{"compound": "K (110) deposited on BaWO4 (101) (scheelite type)", "method": "ML-r2SCAN+rVV10 with HSE06 band edges", "Schottky barrier Φ_n [eV]": 0.92}
{"compound": "Co (0001) deposited on Ga2O3 (11−20) (corundum structure)", "method": "ML-r2SCAN+rVV10 with HSE06 band edges", "Schottky barrier Φ_n [eV]": 0.89}
{"compound": "Os(0001) on CaWO4(001) (scheelite structure)", "method": "ML-r2SCAN+rVV10 with HSE06 band edges", "Schottky barrier Φ_n [eV]": 1.57}
{"compound": "Ni (111) deposited on Ta2O5 (111) (B-type pentoxide type)", "method": "ML-r2SCAN+rVV10 with HSE06 band edges", "Schottky barrier Φ_n [eV]": 1.19}
{"compound": "Pb (111) deposited on La2SiO5 (−101) (X1 oxyorthosilicate type)", "method": "ML-r2SCAN+rVV10 with HSE06 band edges", "Schottky barrier Φ_n [eV]": 2.78}
{"compound": "Hf (0001) deposited on Si3N4 (10−10) (α-silicon nitride structure)", "method": "ML-r2SCAN+rVV10 with HSE06 band edges", "Schottky barrier Φ_n [eV]": 3.27}
{"compound": "Fe (110) deposited on LiF (110) (rock salt type)", "method": "ML-r2SCAN+rVV10 with HSE06 band edges", "Schottky barrier Φ_n [eV]": 5.52}
{"compound": "Ir (111) deposited on Mg-terminated KMgF3 (001) (cubic perovskite type)", "method": "ML-r2SCAN+rVV10 with HSE06 band edges", "Schottky barrier Φ_n [eV]": 5.43}
{"compound": "Tl (0001) deposited on Ta2O5 (100) (B-type pentoxide type)", "method": "ML-r2SCAN+rVV10 with HSE06 band edges", "Schottky barrier Φ_n [eV]": 0.36}
{"compound": "Cu (111) deposited on Bi2O3 (−101) (bismite type)", "method": "ML-r2SCAN+rVV10 with HSE06 band edges", "Schottky barrier Φ_n [eV]": 1.50}
{"compound": "Ir (001) deposited on BaO (110) (rock salt type)", "method": "ML-r2SCAN+rVV10 with HSE06 band edges", "Schottky barrier Φ_n [eV]": 1.04}
{"compound": "Au(001) on Al2SiO5(101) (andalusite structure)", "method": "ML-r2SCAN+rVV10 with HSE06 band edges", "Schottky barrier Φ_n [eV]": 3.36}